{"formula": "Zr₂MoC₃", "sg": "I4/mmm, tetragonal", "xc": "ML-DFT-r2SCAN", "phonon-limited resistivity at 300 K [μΩ cm]": 50}
{"formula": "YBSe3O12", "sg": "C2/c", "case": "F on O's site, in the growth that favours it most", "xc": "ML-r2SCAN with HSE06 band edges", "remark": "further charges may be stable", "formation energy with Fermi level in mid gap [eV]": 1.3}
{"formula": "UAgSnS₅", "sg": "Ibam, orthorhombic", "xc": "ML-HSE06+D3", "energy of formation [eV/atom]": -0.8}
{"formula": "glassy silicon strontium titanium oxynitride (Sr/(Si+Sr+Ti) = 0.23, Ti/(Si+Sr+Ti) = 0.04, N/(N+O) = 0.35)", "xc": "ML-DFT-r2SCAN", "remark": "a learned potential made the glass", "formation energy [eV/atom]": -2.3}